Approximate values from a learned model for known or invented materials:

formula; symmetry; theory; real permittivity ε′ at 633 nm
Zr3CoMg2; P4/mmm; ML-r2SCAN; -0.4
Rh4Sc3P4; Immm, #71; ML-r2SCAN; 9.7
IrBe5La6; Cmmm, #65; ML-r2SCAN; -2.9
SiNi2Sb4Pd2; P6_3/mmc, #194; ML-r2SCAN; -7.0